Estimates from a network trained on simulations:

ML-HSE06 + spin-orbit coupling predicts that Si0.125Ge0.875/Si0.25Ge0.71875Sn0.03125 on Ge(001) (remark: this method failed a lab check) has a CBO (Si0.25Ge0.71875Sn0.03125 − Si0.125Ge0.875) of 0.0 eV.

ML-HSE06 + spin-orbit coupling gives In0.375Ga0.625P/Al0.875Ga0.125As on GaSb(001) (remark: this method failed a lab check) a CBO (Al0.875Ga0.125As − In0.375Ga0.625P) of 0.3 eV.

ML-HSE06 + spin-orbit coupling predicts that Al0.625Ga0.375As0.6875P0.3125/In0.125Ga0.875As0.8125P0.1875 on GaAs(110) (remark: this method failed a lab check) has a CBO (In0.125Ga0.875As0.8125P0.1875 − Al0.625Ga0.375As0.6875P0.3125) of -0.2 eV.

ML-HSE06 + spin-orbit coupling gives the junction between Ga0.4375In0.5625As and In0.375Ga0.625As0.875Sb0.125 on InP(110) (remark: this method failed a lab check) a CBO (In0.375Ga0.625As0.875Sb0.125 − In0.5625Ga0.4375As) of 0.0 eV.

ML-HSE06 + spin-orbit coupling predicts that the junction between InP0.875As0.125 and Ga0.5In0.5As on GaAs(001) (remark: this method failed a lab check) has a CBO (In0.5Ga0.5As − InAs0.125P0.875) of -0.1 eV.

ML-HSE06 + spin-orbit coupling gives the junction between GaSb0.375As0.625 and In0.9375Ga0.0625As0.1875P0.8125 on GaAs(110) (remark: this method failed a lab check) a CBO (In0.9375Ga0.0625As0.1875P0.8125 − GaAs0.625Sb0.375) of -0.2 eV.

ML-HSE06 + spin-orbit coupling predicts that Al0.125Ga0.875As0.4375Sb0.5625/In0.75Al0.25As0.75Sb0.25 on GaSb(001) (remark: this method failed a lab check) has a CBO (In0.75Al0.25As0.75Sb0.25 − Al0.125Ga0.875As0.4375Sb0.5625) of -0.2 eV.

ML-HSE06 + spin-orbit coupling gives the junction between In0.5Al0.1875Ga0.3125As0.375P0.625 and MgSe0.5S0.5 on GaSb(001) (remark: this method failed a lab check) a CBO (MgS0.5Se0.5 − In0.5Al0.1875Ga0.3125As0.375P0.625) of 0.8 eV.

ML-HSE06 + spin-orbit coupling gives the junction between Ge and Zn0.25Cd0.625Mg0.125S on Ge0.875Sn0.125(110) (remark: this method failed a lab check) a CBO (Zn0.25Cd0.625Mg0.125S − Ge) of 0.0 eV.

ML-HSE06 + spin-orbit coupling predicts that Al0.75Ga0.25As/Si0.84375Ge0.15625 on Si(110) (remark: this method failed a lab check) has a CBO (Si0.84375Ge0.15625 − Al0.75Ga0.25As) of 0.0 eV.

ML-HSE06 + spin-orbit coupling predicts that the junction between Al0.625In0.375Sb and Al0.6875In0.3125Sb on GaSb(110) (remark: this method failed a lab check) has a CBO (In0.3125Al0.6875Sb − In0.375Al0.625Sb) of 0.0 eV.

ML-HSE06 + spin-orbit coupling gives the junction between In0.1875Ga0.8125As0.25Sb0.75 and In0.1875Al0.8125As0.75Sb0.25 on InSb(001) (remark: this method failed a lab check) a CBO (In0.1875Al0.8125As0.75Sb0.25 − In0.1875Ga0.8125As0.25Sb0.75) of 0.5 eV.

ML-HSE06 + spin-orbit coupling gives the junction between GaSb0.9375As0.0625 and InSb0.5P0.5 on Ge(110) (remark: this method failed a lab check) a CBO (InP0.5Sb0.5 − GaAs0.0625Sb0.9375) of -0.3 eV.

ML-HSE06 + spin-orbit coupling predicts that the junction between Mg0.9375Cd0.0625S and In0.25Al0.375Ga0.375As0.375P0.625 on GaAs(001) (remark: this method failed a lab check) has a CBO (In0.25Al0.375Ga0.375As0.375P0.625 − Cd0.0625Mg0.9375S) of -0.1 eV.

ML-HSE06 + spin-orbit coupling predicts that In0.5Ga0.5As0.75Sb0.25/In0.1875Al0.3125Ga0.5Sb on GaSb(001) (remark: this method failed a lab check) has a CBO (In0.1875Al0.3125Ga0.5Sb − In0.5Ga0.5As0.75Sb0.25) of 1.0 eV.

ML-HSE06 + spin-orbit coupling gives In0.75Al0.25P/MgSe on InAs0.25P0.75(110) (remark: this method failed a lab check) a CBO (MgSe − In0.75Al0.25P) of 0.6 eV.